Surrogate-model predictions

[ML-predicted r²SCAN+rVV10] film of sodium phosphide (0001) on c-BN (111)B: work of separation = 2.35 J/m²
[ML-predicted r²SCAN+rVV10] film of PrMg (110) on Zr5Te4 (100): work of separation = 1.17 J/m²
[ML-predicted r²SCAN+rVV10] In(101) on C(110) (diamond structure) (remark: this method failed its lab check): work of separation = 2.24 J/m²
[ML-predicted r²SCAN+rVV10] film of silver indium sulfide (101) on copper indium diselenide (101): work of separation = 1.31 J/m²
[ML-predicted r²SCAN+rVV10] calcium (111) deposited on magnesium tungstate (010) (wolframite structure) (remark: this method failed a lab check: a work of adhesion's change between two substrates): work of separation = 1.21 J/m²
[ML-predicted r²SCAN+rVV10] gold (001) deposited on lanthanum phosphate (001) (monazite structure) (remark: this method failed a lab check: a work of adhesion's change between two substrates): work of separation = 0.67 J/m²
[ML-predicted r²SCAN+rVV10] film of InGaP2 (100) [zincblende (110)] on calcium fluoride (110): work of separation = 0.82 J/m²
[ML-predicted r²SCAN+rVV10] film of indium arsenide (111)A on SrCuAs (11-20): work of separation = 1.02 J/m²
[ML-predicted r²SCAN+rVV10] silver (111) deposited on silicon carbide (10−10) (4H structure) (remark: this method failed its lab check): work of separation = 2.09 J/m²
[ML-predicted r²SCAN+rVV10] film of BaNbO3 (111) on BaAg2 (011): work of separation = 1.33 J/m²
[ML-predicted r²SCAN+rVV10] film of tantalum nitride (11-20) (P-6m2) on indium arsenide (111)A (remark: this method failed a lab check: work of separation): work of separation = 1.74 J/m²
[ML-predicted r²SCAN+rVV10] film of cobalt digermanide (110) on silver (100): work of separation = 2.13 J/m²